Ni3C(01-12)/BeO(11-20)
functional: ML-r2SCAN+rVV10 with HSE06 band edges
remark: this method failed a lab check
electron barrier height: 5.04 eV

NbSi2(10-10)/ferroelectric orthorhombic ZrO2(100)
functional: ML-r2SCAN+rVV10 with HSE06 band edges
remark: this method failed a lab check
electron barrier height: 1.23 eV

Ni3Se2(01-12)/KCl(100)
functional: ML-r2SCAN+rVV10 with HSE06 band edges
remark: this method failed a lab check
electron barrier height: 3.44 eV

AlB2-type YSi2(11-20)/Sb2Te2Se(0001)
functional: ML-r2SCAN+rVV10 with HSE06 band edges
remark: this method failed a lab check
electron barrier height: -0.42 eV